These calculated values have been blurred a little, so none is exact.

Using approximate DFT-HSE06, we find that the (+1/-1) transition level above the valence band for As on Ga's site next to Se on As's site in zinc-blende GaAs (F-43m) (remark: at or just beyond a band edge in HSE06) is about 1.81 eV.
Note on B in place of Ge or Si at the interface of Si0.75Ge0.25 on Si(001) (1.69×10¹⁴ per cm²) (remark: the alloy is an ordered stand-in): solute partitioning energy from silicon into Si0.75Ge0.25 with approximate DFT-r2SCAN is about 0.0 eV.
For the E_b for neutral defects (isolated defects minus complex) for the N_O-Va_O associate in α-SnO (P4/nmm), the approximate DFT-HSE06 value is 0.84 eV.
The predicted conduction band offset E_c(HfO2) − E_c(CaCN2) for Pbca HfO2(010) on R-3m CaCN2(01-12), using approximate r2SCAN+rVV10 with HSE06 band edges, is about 0.79 eV.
The short answer is that the approximate DFT-r2SCAN migration barrier E_m in the [0 0 1] direction for migration of the As_N–Va_N pair in β-Si3N4 (P63/m, charge state +1) is about 4.86 eV.
Going by approximate DFT-HSE06, the interfacial segregation energy relative to bulk In0.5Al0.5As for the Sn-on-Al or Sn-on-In substitutional defect at the interface of In0.5Al0.5As on (001) InP (1.43×10¹⁴ per cm²) should be about -0.05 eV.
System: As_Ge or As_Si at the Si0.5Ge0.5/Si(001) interface (1.69×10¹⁴ per cm²) (remark: the alloy is an ordered stand-in); functional: approximate DFT-r2SCAN; solute segregation energy ΔE_seg referenced to a bulk-like site in Si: 0.0 eV.
Property: conduction band offset E_c(InAs0.125P0.875) − E_c(In0.75Al0.0625Ga0.1875As0.6875P0.3125); system: the In0.75Al0.0625Ga0.1875As0.6875P0.3125/InAsP (P content 87.5%) heterojunction on InP(001); approximate HSE06+SOC value: about 0.21 eV.
Entry for the C_O-La_Hf associate in ordered Hf0.5Zr0.5O2 (Pc, an ordered alloy) (remark: the host may rearrange around C_O–La_Hf(+5); C_O–La_Hf(+5) may not be converged; the host may rearrange around C_O(+6); C_O(+6) may not be converged; the host may rearrange around La_Hf(+2)): approximate DFT-HSE06 E_b for Fermi level at the host's own trapped hole's level (isolated defects minus complex) = 1.25 eV.
For the valence band offset E_v(Nb2O5) − E_v(RbDyS2) for monoclinic Nb2O5(100)/rhombohedral RbDyS2(10-14) (remark: 4f levels left out), the approximate r2SCAN+rVV10 with HSE06 band edges value is -2.76 eV.
Approximate r2SCAN+rVV10 with HSE06 band edges predicts the valence band offset E_v(HfNCl) − E_v(BiTeI) for BiTeI/HfNCl bilayer (remark: this method failed a lab check: barrier for holes) to be -1.5 eV.
Turning to the Nb_Hf-N_i associate in monoclinic HfO2 (P21/c) (remark: Nb_Hf–N_i can rearrange into a lower defect), the approximate DFT-HSE06 metastable (+1/0) donor level above the valence band amounts to about 2.30 eV.
For reference, the approximate HSE06+SOC conduction band offset E_c(Hg0.1875Cd0.25Mg0.5625Se0.375Te0.625) − E_c(Hg0.3125Cd0.6875S0.125Te0.875) for the Hg0.3125Cd0.6875S0.125Te0.875/Hg0.1875Cd0.25Mg0.5625Se0.375Te0.625 heterojunction on CdTe(001) is 0.7 eV.
At the approximate r2SCAN (VASP, on a learned potential's structure, cutoff ev: 450, mesh ang: 32) level, the mean segregation energy ΔE_seg per point defect for a Σ27(115) copper grain boundary with sulfur replacing the host atom at the spacious site is about -0.52 eV.
Next is the C_O-Si_Hf associate in ferroelectric orthorhombic HfO2 (remark: the host may rearrange around C_O–Si_Hf(+6); C_O–Si_Hf(+6) may not be converged; the host may rearrange around C_O(+6); C_O(+6) may not be converged), where approximate DFT-r2SCAN puts the E_b for C_O (q = +6) + Si_Hf (q = 0) ⇌ (C_O-Si_Hf) (q = +6) (isolated defects minus complex) at about 2.1 eV.
The short answer is that the approximate DFT-r2SCAN interfacial segregation energy relative to bulk GaAs for the Zn-on-Al or Zn-on-Ga substitutional defect at the interface of Al0.25Ga0.75As on (001) GaAs (1.56×10¹⁴ per cm²) is about 0.03 eV.
Entry for the Va_O-Va_O associate in HfO2 (Pca21): approximate DFT-HSE06 metastable (-1/-2) double acceptor level below the conduction band = about 0.9 eV.
